Learned estimates of DFT results (not first-principles results).

ML-r2SCAN+rVV10 run on monoclinic C13H14N4S [No. 7] finished: electron effective mass m* = 5.8 m0
ML-HSE06 + spin-orbit coupling run on Al0.875In0.125N/GaN heterostructure (substrate: ZnO(10−10)) (remark: this method failed a lab check) finished: E_v(first layer) - E_v(second layer) = -0.44 eV
ML-r²SCAN run on monoclinic C3H7Br2NO2Pb [No. 14], interchange of one C atom and one N atom, charge: 0 finished: close anti-site pair energy = 2.08 eV
ML-r²SCAN run on monoclinic Mg8Zn3GaSe12 (31-2) surface [No. 8] finished: surface energy = 0.47 J m⁻²
ML-r²SCAN run on orthorhombic SrNi2Ir3 [No. 63] finished: estimated band gap E_g = 0.00 eV
ML-r2SCAN+rVV10, from the Fermi surface run on Y2Ti6Se10S [P3m1] finished: ⟨ħω_p⟩ = 1.11 eV
ML-RPBE run on orthorhombic HfFeSi3 (311) surface [No. 65] finished: CO adsorption energy using the revised PBE functional of Hammer, Hansen and Nørskov = -1.81 eV
ML-r²SCAN run on trigonal Zr3CN2 (10-12) surface [No. 164] finished: r2SCAN E_ad(OOH) = 1.96 eV
ML-r2SCAN with HSE06 band edges run on triclinic AlVO4 (aluminum orthovanadate) [No. 2], Si_V defect (remark: further charges may be stable) finished: trap level E_t − E_v (0/-) = 1.80 eV
ML-r²SCAN run on orthorhombic Th3Te4 [No. 65] finished: orientation-averaged linear expansion coefficient α(300 K) = 10.3 ×10⁻⁶ K⁻¹
an ML model of the study of a defect (r2SCAN+rVV10, against HSE06's band edges) run on InAlS2 [P63mc], Mn on In's site (remark: further charges may be stable) finished: E_form (mid-gap Fermi level, growth conditions favoring the defect) = 0.64 eV
ML-r²SCAN run on amorphous Hf78Zr18Mg4 oxynitride with 78% N (remark: a learned potential made the glass) finished: static relative permittivity ε_r = 26.9